# Learned estimates of DFT results for materials that may not exist (not first-principles results)

At the ML-r²SCAN level, glassy Hf0.55Mg0.33Al0.12O0.98N0.42 (remark: a learned potential made the glass) shows an εs of 17.5. At the ML-r²SCAN level, amorphous As52Ge18Se30 (remark: a learned potential made the glass) shows an εs of 13.3. According to ML-r²SCAN, amorphous Si55Zr31Mg14 oxynitride with 51% N (remark: a learned potential made the glass) has an εs of 13.4. According to ML-r²SCAN, glassy 60.1ZrO2·28.7Al2O3·11.2Sc2O3 (remark: a learned potential made the glass) has an εs of 17.0. At the ML-r²SCAN level, glassy 74.2GeO2·25.8Al2O3 (remark: a learned potential made the glass) shows an εs of 7.6. According to ML-r²SCAN, glassy 86HfO2·10SiO2·4MgO (remark: a learned potential made the glass) has an εs of 17.1. At the ML-r²SCAN level, glassy 87SnO2·9.3MgO·3.6Ta2O5 (remark: a learned potential made the glass) shows an εs of 14.8. According to ML-r²SCAN, glassy 76SrO·16SiO2·8TiO2 (remark: a learned potential made the glass) has an εs of 12.9.